{"formula": "Au8 O32 Ru1 V7", "sg": "#35", "xc": "ML-r²SCAN+U and HSE06", "ε_inf": 5.1}
{"formula": "Ba2 Ni1 O6 W1", "sg": "#14", "xc": "ML-HSE06", "ε_inf": 4.4}
{"formula": "O8 Ta1 W1 Zr1", "sg": "#156", "xc": "ML-r²SCAN and r²SCAN+rVV10", "ε_inf": 4.3}
{"formula": "Ac2 At2 Pb1", "sg": "#166", "xc": "ML-HSE06", "ε_inf": 10}
{"formula": "BaGe2O4", "sg": "Pnma", "xc": "ML-HSE06", "ε_inf": 3.4}
{"formula": "Sb2 Sr2 Zn1", "sg": "#36", "xc": "ML-r²SCAN and r²SCAN+rVV10", "ε_inf": 10}
{"formula": "Al1 Mn1 Na1 O3", "sg": "#9", "xc": "ML-HSE06", "ε_inf": 2.8}
{"formula": "F6 Ge1 Mg1", "sg": "#149", "xc": "ML-PBE0", "ε_inf": 2.0}